Crystal & Method & Remark & Average atomic coordination \\
\hline
Se-Ge-Nb glass (14 at.% Ge and 9 at.% Nb, balance Se) & ML-r2SCAN+rVV10 & a learned potential made the glass & 3 \\
non-crystalline Ni-B-P (7 at.% B and 3 at.% P, balance Ni) & ML-DFT (r2SCAN) & a learned potential made the glass & 12 \\